| compound | symmetry | method | interband ε_2 at 3 eV |
|---|---|---|---|
| Pd3PtAg | #12 | ML-DFT-r2SCAN | 10.2 |
| Mg2NbPb4 | #139 | ML-DFT-r2SCAN | 18.0 |
| Sc3Mg4Ti | #71 | ML-DFT-r2SCAN | 9.0 |
| Hf8Mg3Zr12MnN24 | P3 | ML-DFT-r2SCAN | 4.73 |
| TiNbHf | P63mc | ML-DFT-r2SCAN | 16.8 |
| Mo2Co3Pd3 | #47 | ML-DFT-r2SCAN | 23.5 |
| Zn6Cu16S3O17 | #115 | ML-DFT-r2SCAN | 2.36 |
| TmRu2Ni2 | #139 | ML-DFT-r2SCAN | 19.0 |
| PdAu3Zn2 | #12 | ML-DFT-r2SCAN | 8.4 |
| YbLaAg | #65 | ML-DFT-r2SCAN | 6.63 |
| Sr2Sn3Ga | #25 | ML-DFT-r2SCAN | 13.4 |
| Ni4ZnCu | #123 | ML-r2SCAN+rVV10 | 9.7 |
| BaSr3Ca2Ge4 | P-6m2 | ML-DFT-r2SCAN | 11.4 |
| Zn2Hg | #194 | ML-DFT-r2SCAN | 10.5 |
| Sn3Ru3Ga | #63 | ML-DFT-r2SCAN | 11.2 |
| BaOs2(PO4)3 | #6 | ML-r2SCAN+U | 0.753 |
| Y3Pd2Zn7 | #166 | ML-DFT-r2SCAN | 7.9 |
| Ti2Co4PdRh | P3m1 | ML-DFT-r2SCAN | 23.9 |
| La9Y3In6Sn2 | #156 | ML-DFT-r2SCAN | 10.6 |
| Hf8Cr3Pt4W | #123 | ML-DFT-r2SCAN | 16.0 |
| Ba3Nb2MoO9 | #164 | ML-r2SCAN+U | 0.88 |
| Ba2Mg3Ga4Al | #115 | ML-DFT-r2SCAN | 15.2 |
| ZrSbB | #164 | ML-DFT-r2SCAN | 15.0 |
| Dy2Pt2Pb | #127 | ML-DFT-r2SCAN | 14.7 |